Q: What does ML-HSE06+D3 give for ordered K0.5Na0.5Sn0.5Si1.5As3 (P-1)?
A: The predicted band gap Eg is 1.4 eV.

Q: What does ML-r²SCAN give for MgAg5Ge (Pmc2_1)?
A: The K0 is 89 GPa.